compound & space group & method & minimum plasma frequency [eV] \\
\hline
tetragonal Sr2Mn4Ga3Sn & #115 & ML-DFT (r2SCAN) & 1.6 \\